# A fitted model's guesses for real and hypothetical materials

1. NdAlHf (space group P6_3/mmc): ML-DFT-r2SCAN rms Fermi velocity 3.14 ×10⁵ m/s